{"compound": "monoclinic Y3PO3", "space_group": "C2/m", "method": "ML-DFT-r2SCAN", "hole polaron effective mass [mₑ]": 0.95}
{"compound": "tetragonal intermetallic Cd2TiSn", "space_group": "P4/mmm", "method": "ML-DFT-r2SCAN", "N(EF) including spin-orbit coupling [per eV per atom]": 0.327}